crystal	theory	ΔΦ (film relative to the substrate) [eV]
cubic Ta (110) on top of cubic NiSi2 (110)	ML-r2SCAN+rVV10	0.3
cubic YPt2 (111) on top of trigonal Ta2C (0001)	ML-r2SCAN+rVV10	-0.5
cubic HoHg (100) on top of tetragonal MoSi2 (110)	ML-r2SCAN+rVV10	-0.8
hexagonal WC (10-11) on top of monoclinic Sr2Ru3O10 (100)	ML-r2SCAN+rVV10	0.1
hexagonal Ru7B3 (0001) on top of rhombohedral Ti5Al2C3 (0001), lattice match 2	ML-r2SCAN+rVV10	0.0
Pm-3m LaMg(100) on Fm-3m Cu(111)	ML-r2SCAN+rVV10	-2.3
TaN (11-20) (P-6m2) on top of hexagonal Tb (10-11)	ML-r2SCAN+rVV10	1.4
rhombohedral Y2C (10-14) on top of monoclinic ZrTe3 (001)	ML-r2SCAN+rVV10	-2.0
cubic Ir (111) on top of hexagonal Ru (10-10)	ML-r2SCAN+rVV10	0.8
cubic LaPt2 (111) on top of cubic TiC (100), lattice match 2	ML-r2SCAN+rVV10	-1.0
P4/nmm HfSiS(001) on Fm-3m Cu(111), fit 2	ML-r2SCAN+rVV10	-0.2
rhombohedral B13C2 (01-15) on top of tetragonal Pt2Si (112)	ML-r2SCAN+rVV10	-0.2